Machine-learning estimates, not calculations

[estimated HSE06] monoclinic HfO2 in P21/c, Ca_Hf-Ni_i complex: binding energy evaluated at mid-gap = 0.97 eV
[surrogate HSE06] diamond-cubic Ge, first-neighbour pair formed by a single Li atom replacing Ge and substitutional Bi on the Ge site: binding energy (Fermi level at the valence band's top) = 0.94 eV
[surrogate HSE06] 4H-SiC in P63mc, Cl on C's site next to F on C's site: E_B (neutral) = 1.91 eV
[surrogate HSE06] Hf0.5Zr0.5O2 in hafnia's polar orthorhombic form, with Hf and Zr in alternate (001) planes, substitutional La on the Hf site paired with substitutional Ge on the Hf site at nearest-neighbour distance: binding energy (positive if they attract) (Ge_Hf(+1) + La_Hf(0) → Ge_Hf–La_Hf(+1)) = 0.6 eV
[estimated HSE06] crystalline InGaZnO4, with Ga and Zn ordered in rows, arsenic at an oxygen site beside a silver atom occupying a zinc site: energy gain upon Ag_Zn(0) + As_O(+5) → Ag_Zn–As_O(+5) = 1.63 eV
[ML-estimated HSE06] 2H-MoS2, Mg_Mo-O_S complex: binding energy for all-neutral constituents = 0.86 eV
[ML-HSE06] zinc-blende GaAs, Cu on Ga's site next to interstitial K: binding energy for Cu_Ga(-2) + K_i(+1) → Cu_Ga–K_i(-1) = 0.85 eV
[ML-estimated HSE06] bixbyite In2O3 in Ia-3, first-neighbour pair formed by a single Zr atom replacing In and one Cl atom in place of a host O atom: binding energy for E_F pinned at the host's own trapped hole's level = -0.59 eV
[estimated HSE06] rhombohedral LaAlO3, nearest-neighbour configuration of the La vacancy and the Na interstitial: binding energy (positive if they attract) (v_La(-1) + Na_i(+1) → v_La–Na_i(0)) = 1.77 eV
[surrogate HSE06] zinc-blende BN, single H interstitial and Br on the N sublattice side by side: Fermi-level-dependent binding energy at mid-gap = 0.7 eV
[ML-HSE06] monoclinic Ga2O3, F at an O site next to a Si atom occupying an O site: binding energy, neutral complex from neutral partners = 1.31 eV
[surrogate HSE06] fluorite CeO2, nearest-neighbor pair of a Cu interstitial and substitutional Sb on the Ce sublattice: binding energy for Sb_Ce(-1) + Cu_i(+1) → Sb_Ce–Cu_i(0) = 0.77 eV
[ML-estimated HSE06] zinc-blende SiGe in F-43m, single Co interstitial next to a single O atom replacing Si, an ordered alloy: binding energy (positive if they attract) (between neutral defects) = 1.35 eV
[ML-predicted HSE06] α-quartz SiO2, nearest-neighbour configuration of one As atom in place of a host Si atom and an interstitial Li atom: binding energy, neutral complex from neutral partners = 4.89 eV
[ML-predicted HSE06] wurtzite ZnO, H_i-Zn_i pair: binding energy (positive if they attract) (Fermi level at the conduction band's bottom) = -0.23 eV
[ML-hybrid DFT (HSE06)] Si, complex of a vanadium interstitial and a Cr interstitial: binding energy Eb (energy cost of separating the pair) for (Cr_{i}–vanadium_{i})^•• formed from Cr_{i}^• + vanadium_{i}^• = 0.33 eV
[estimated HSE06] wurtzite AlN in P63mc, Sn_Al-Fe_i complex: association energy for Sn_Al(+1) + Fe_i(+2) → Sn_Al–Fe_i(+3) = -1.26 eV
[surrogate HSE06] hafnon, HfSiO4, Zr on Si's site next to interstitial K: binding energy of the neutral pair = 1.02 eV
[surrogate HSE06] 2H-WSe2 in P63/mmc, Ga_Se-Lu_W complex: fixed-charge binding energy for Ga_Se(0) + Lu_W(-1) → Ga_Se–Lu_W(-1) = 0.55 eV
[surrogate HSE06] wurtzite GaN in P63mc, interstitial Fe next to interstitial H: binding energy with the Fermi level at the valence band's top = -0.8 eV
[ML-predicted HSE06] zircon, ZrSiO4, Al occupying one Zr site directly beside one Mo atom in place of a host Zr atom: binding energy (attraction positive) for Al_Zr(0) + Mo_Zr(+2) → Al_Zr–Mo_Zr(+2) = 0.11 eV
[surrogate HSE06] alpha-SnO in P4/nmm, Ga replacing a Sn atom paired with a C interstitial: binding energy in the neutral charge state = 1.32 eV
[ML-estimated HSE06] α-Al2O3 in R-3c, first-neighbour pair formed by La occupying one Al site and an interstitial Fe atom: binding energy with the Fermi level at the conduction band's bottom = 0.51 eV
[ML-predicted HSE06] rutile GeO2 in P42/mnm, S-on-O substitution directly beside N at a site normally held by O: binding energy (positive if they attract) (N_O(0) + S_O(+3) → N_O–S_O(+3)) = 2.43 eV